Estimates from a network trained on simulations for possibly hypothetical materials (not simulated directly):

Calculations on YIr2Bi (Fm-3m) with ML-r²SCAN yield a minimum reflectance of the dip of 42 %.
Calculations on Mn2MoSi (Fm-3m) with ML-r²SCAN yield a minimum reflectance of the dip of 57 %.
With ML-r²SCAN, we obtain for Ti4NiSi (P4/mcc) a minimum reflectance of the dip of 48 %.
With ML-r²SCAN, we obtain for Y2Ni9Al (Cmmm) a minimum reflectance of the dip of 55 %.
With ML-r²SCAN, we obtain for HfNiIrZn (F-43m) a minimum reflectance of the dip of 38 %.
Calculations on LaYAuAl (Cm) with ML-r²SCAN yield a minimum reflectance of the dip of 50 %.
Calculations on Pd7B3 (P63mc) with ML-r²SCAN+rVV10 yield a minimum reflectance of the dip of 45 %.
Calculations on Y4Sb3 (I-43d) with ML-r²SCAN+rVV10 yield a minimum reflectance of the dip of 30 %.
With ML-r²SCAN, we obtain for ScTiGa6 (P4/mmm) a minimum reflectance of the dip of 57 %.
Calculations on Y4C2TeS (P-6m2) with ML-r²SCAN yield a minimum reflectance of the dip of 25 %.
With ML-r²SCAN, we obtain for DyFeSi3 (I4mm) a minimum reflectance of the dip of 50 %.
With ML-r²SCAN, we obtain for Sr2CuO4 (I4/mmm) a minimum reflectance of the dip of 30 %.